These calculated values have been blurred a little, so none is exact.

Approximate r2SCAN+rVV10 with HSE06 band edges puts the conduction band offset of Ba2NF with respect to In2S3 for rhombohedral Ba2NF (10-14) on tetragonal In2S3 (001) at about -0.60 eV.
Property: conduction band offset of Ge with respect to AlP0.6875Sb0.3125; system: the junction between AlPSb (31.25% Sb) and Ge, pseudomorphic on GaAs(110) (remark: this method failed a lab check: barrier for electrons); approximate HSE06 + SOC value: 0.54 eV.
The value we adopt for the approximate HSE06 binding energy of the complex (positive if bound) for B_Si[-] + Ge_Si[0] -> (B_Si-Ge_Si)[-] of a Ge–B defect pair (Ge_Si–B_Si) in alpha-quartz SiO2 (#154) is 0.30 eV.
Within the approximate HSE06 approximation, the binding energy of the complex (positive if bound) for neutral defects for a Si–B defect pair (Si_Hf–B_Si) in zircon-type HfSiO4 takes the value 1.62 eV.
In the approximate HSE06 description of B on Si's site next to a vacancy of N in Si2N2O (Cmc21) (remark: B_Si–v_N can rearrange into a lower defect), the metastable (2-/-) thermodynamic transition level below the conduction band edge is about 1.10 eV.
The table lists the approximate r2SCAN+rVV10 with HSE06 band edges n-SBH for orthorhombic Hf3AlN (010) deposited on trigonal Se (10-10) (remark: this method failed a lab check: a barrier's change between two metals on one substrate) as about 1.22 eV.
The predicted valence band offset of KSmS2 with respect to In4Te3 for rhombohedral KSmS2 (10-14) on orthorhombic In4Te3 (010) (remark: 4f levels left out), using approximate r2SCAN+rVV10 with HSE06 band edges, is about -2.10 eV.
Based on approximate r2SCAN, the average segregation energy per defect for a (11-23) grain boundary in Ru with S for its tight atom is estimated at -2.57 eV.
The predicted binding energy of the complex (positive if bound) for neutral defects for interstitial C next to interstitial O in 4H-SiC (P63mc), using approximate HSE06, is 2.45 eV.
Turning to In0.125Al0.5Ga0.375As0.9375P0.0625/GaAs on GaAs(001), the approximate HSE06 + SOC conduction band offset of GaAs with respect to In0.125Al0.5Ga0.375As0.9375P0.0625 amounts to about -0.2 eV.
The metastable (-/0) thermodynamic transition level below the conduction band edge that approximate HSE06 assigns to a F–Cl defect pair (F_O–Cl_O) in monoclinic ZrO2 is 0.03 eV.
In approximate HSE06, the binding energy of the complex (positive if bound) for neutral defects associated with an Al–Al defect pair (Al_Si–Al_Si) in sinoite (Si2N2O) is about 0.2 eV.
The approximate r2SCAN functional places the energy for As-site substitution in the second GaAs atomic layer with respect to the main interfacial site for P replacing As at the interface between In0.25Ga0.75As and the GaAs(001) substrate (1.56×10¹⁴ per cm²) at 0.0 eV.
Q: What is the approximate HSE06 (0/+) thermodynamic transition level above the valence band edge for a Mg–Ge defect pair (Mg_Si–Ge_Si) in 4H-SiC? A: about 0.3 eV.
Method: approximate r2SCAN; property: dopant energy at the interface relative to that in bulk In0.5Ga0.5As; structure: the Bi-on-As or Bi-on-P substitutional defect at the interface of In0.5Ga0.5As on (001) InP (0.72×10¹⁴ per cm²); value: about 0.0 eV.
